{"compound": "rhombohedral ordered MgSe0.5S0.5", "space_group": "R-3m, #166", "method": "ML-r²SCAN+rVV10", "estimated band gap Eg [eV]": 2.66}
{"compound": "rhombohedral Ca3MgZn8", "space_group": "R3m, #160", "method": "ML-r2SCAN meta-GGA", "estimated band gap Eg [eV]": 0.00}
{"compound": "tetragonal ordered Ag2In0.875Al0.125BS4", "space_group": "I-4, #82", "method": "ML-r²SCANh", "estimated band gap Eg [eV]": 2.26}
{"compound": "tetragonal Sr2InO3I", "space_group": "P4/nmm, #129", "method": "ML-r²SCAN+rVV10", "estimated band gap Eg [eV]": 2.55}